These calculated values have been blurred a little, so none is exact.

Approximate HSE06 hybrid DFT predicts the binding energy (positive if they attract) (between neutral defects) for the complex formed by Zn at the Al position and Mg at the Al position (ZnAl–MgAl) in wurtzite aluminium nitride (P6$_{3}$mc) to be -0.2 eV.
Q: What is the approximate HSE06 hybrid DFT binding energy (positive if they attract) (between neutral defects) for Ta on Hf's site next to a vacancy of Hf in HfZrO4 (Pc, an ordered alloy) (remark: the host may rearrange around Ta_Hf–v_Hf(0); v_Hf(0) can rearrange into a lower defect; the host may rearrange around v_Hf(0); v_Hf can rearrange into a lower defect)? A: 3.35 eV.
At the approximate HSE06 hybrid DFT level, the binding energy (positive if they attract) (between neutral defects) for As on Si's site next to Hf on Si's site in alpha-quartz SiO2 (P3221) is about -0.10 eV.
We report the approximate HSE06 hybrid DFT binding energy (positive if they attract) (between neutral defects) for the complex formed by O at the N position and Be at the Ga position (ON–BeGa) in α-gallium mononitride as 3.86 eV.
Note on the complex formed by a Si-on-N antisite defect and O at the N position (SiN–ON) in beta-trisilicon tetranitride (P6$_{3}$/m) (remark: the host may rearrange around O_N(0)): binding energy (positive if they attract) (between neutral defects) with approximate HSE06 hybrid DFT is 2.29 eV.
Applied to C on N's site next to N on O's site in Si2N2O (Cmc21), approximate HSE06 hybrid DFT gives the binding energy (positive if they attract) (between neutral defects) as 0.21 eV.
The table lists the approximate HSE06 hybrid DFT binding energy (positive if they attract) (between neutral defects) for the complex formed by In at the Hf position and In at the Hf position (InHf–InHf) in monoclinic hafnium(IV) oxide as about 0.9 eV.
For the complex formed by an interstitial F atom and La at the Zr position (F$_\text{i}$–La$_\text{Zr}$) in monoclinic zirconium(IV) oxide (P2$_{1}$/c) (remark: the host may rearrange around La_Zr–F_i(0); the host may rearrange around F_i(0); F_i can rearrange into a lower defect), the approximate HSE06 hybrid DFT binding energy (positive if they attract) (between neutral defects) is 2.0 eV.
